Wherever a method is named below, the value is a machine-learned estimate of what it would give, not a calculation or measurement. Some random noise has been added.

The pair binding strength (energy by which the neutral pair lies below its separate neutral constituents) obtained with ML-estimated HSE06 for the nearest-neighbour pair of Fe on a host lattice site and the Fe-on-Ge substitution in Ge (Fd-3m) is 1.29 eV.
Within ML-estimated HSE06, the binding energy for the first-neighbour pair formed by the Ca-on-Ge substitution and Pd on the Si sublattice in SiGe (F-43m) (remark: all defects neutral) comes to 2.08 eV.
For the neutral-interstitial binding energy of the Ti_i defect attached to a vacant site bordered by three Sn in substitutional positions in Si, ML-estimated HSE06 yields about 1.6 eV.
ML-estimated HSE06 binding energy (neutral pair relative to its separate neutral parts, positive if bound) for P occupying one Ge site as a nearest neighbour of Br on a host lattice site in germanium: 1.6 eV.
With ML-estimated HSE06, the association energy (energy released on pairing, with all species neutral) for the N-on-Si substitution in the first coordination shell of substitutional Ni on the Si site in Si is about 1.7 eV.
ML-estimated HSE06 puts the defect-pair binding energy (all species neutral, positive for attraction) for the Si monovacancy paired with a single Se atom replacing Ge at nearest-neighbour distance in SiGe, ordered as zinc blende (the real alloy is random) at 2.5 eV.
We consider a single Ga atom replacing Ge and Na substituting for Ge in adjacent positions in the SiGe, ordered as zinc blende (the real alloy is random) lattice, for which the ML-estimated HSE06 binding energy (cost of moving the two defects far apart, all species neutral) is 0.4 eV.
The short answer is that the ML-estimated HSE06 pair dissociation energy (energy needed to split the neutral pair into isolated neutral defects) for a complex of Cr on a host lattice site and substitutional As at nearest-neighbour separation in germanium is 1.56 eV.
The table lists the ML-estimated HSE06 complex binding energy (sum of the two neutral formation energies minus that of the neutral pair) for Mn on the Si sublattice in the first coordination shell of Cd occupying one Si site in silicon as 0.6 eV.
Checked the ML-estimated HSE06 total vacancy-dopant binding energy for a vacancy with one In and one Mg on neighbouring lattice sites in Ge (remark: all defects neutral) and got 3.1 eV.
According to ML-estimated HSE06, the binding energy (energy released when two neutral defects form a neutral pair) for SiGe containing N at a site normally held by Si and one Nb atom in an interstitial position as nearest neighbours equals 2.5 eV.
ML-estimated HSE06 puts the interstitial-to-cluster binding energy for the Ru interstitial trapped by a vacancy decorated with four N on adjacent substitutional sites in silicon (remark: all defects neutral) at 0.26 eV.
With the ML-estimated HSE06 functional, the neutral-pair binding energy for the Zr_Ge substitutional defect immediately neighbouring Y substituting for Si in SiGe, ordered as zinc blende (the real alloy is random) works out to about 2.5 eV.
For silicon containing substitutional Sb on the Si site and vanadium on the Si sublattice as nearest neighbours, we find the ML-estimated HSE06 defect binding energy (pair and separate parts all uncharged, positive means bound) to be 0.9 eV.
The total association energy (energy released when the vacancy and all dopants come together, all species neutral) for the vacancy-dopant cluster SbSiV in germanium, according to ML-estimated HSE06, is 1.7 eV.
Using ML-estimated HSE06, we find that the binding energy (energy released when two neutral defects form a neutral pair) for one Hf atom in place of a host Ge atom in the first coordination shell of one Fe atom in an interstitial position in SiGe, ordered as zinc blende (the real alloy is random) is 1.84 eV.
